Formula, Theory, Remark, ΔEc (In0.75Ga0.25As relative to In0.125Al0.875Sb) [eV]
"InAlSb (In fraction 0.125)/InGaAs (In fraction 0.75) heterojunction, pseudomorphic on GaAs0.1Sb0.9(110)", ML-HSE06 + SOC, this method failed a lab check, -1.3